Estimated by a model fitted to DFT

- cubic boron arsenide (#216), zinc-on-boron substitution neighboring an indium-on-boron substitution: estimated HSE binding energy (positive = bound) for Fermi level at the conduction band minimum -0.16 eV
- zircon-type hafnium silicate, interstitial copper (Cu_i) diffusion, q = 0: surrogate r²SCAN migration barrier 0.16 eV
- hexagonal lanthanum oxide, interstitial oxygen neighboring cobalt in an interstitial position: ML-predicted HSE binding energy (positive = bound) for Co_i^0 + O_i^-2 → (Co_i-O_i)^-2 0.44 eV
- monoclinic hafnium oxide, zirconium-on-hafnium substitution neighboring a tellurium-on-oxygen substitution: estimated HSE (remark: shallow levels aren't counted) (+6/+4) charge transition level below the CBM 4.8 eV
- zincblende zinc selenide (#216), manganese in an interstitial position neighboring a nitrogen-on-selenium substitution: ML-predicted HSE (remark: shallow levels aren't counted) (+2/+1) charge transition level above the VBM 0.48 eV
- rutile tin dioxide (#136), lutetium-on-tin substitution neighboring an arsenic-on-oxygen substitution: ML-predicted HSE (remark: shallow levels aren't counted) (0/-1) charge transition level above the VBM 2.37 eV
- 4H-SiC (P63mc), Te on C's site next to interstitial Mn: estimated HSE (remark: shallow levels aren't counted) (+2/+1) charge transition level above the VBM 1.76 eV
- HZO (HfZrO4) (#7), strontium-on-zirconium substitution neighboring a potassium-on-zirconium substitution, ordered alloy phase: ML-HSE (remark: shallow levels aren't counted) (-3/-5) charge transition level above the VBM 2.18 eV
- zincblende gallium phosphide (#216), nickel-on-gallium substitution neighboring a nitrogen-on-phosphorus substitution: estimated HSE binding energy (positive = bound) for N_P^0 + Ni_Ga^0 → (N_P-Ni_Ga)^0 0.1 eV
- alpha-Al2O3 (R-3c), C on Al's site next to S on O's site: ML-predicted HSE binding energy (positive = bound) for neutral defects 1.99 eV
- w-aluminum nitride, tellurium-on-nitrogen substitution neighboring a boron-on-aluminum substitution: surrogate HSE binding energy (positive = bound) for neutral defects 1.7 eV
- diamond cubic silicon (#227), sodium in an interstitial position neighboring carbon in an interstitial position: estimated HSE binding energy (positive = bound) for C_i^-1 + Na_i^+1 + e⁻ → (C_i-Na_i)^-1 1.12 eV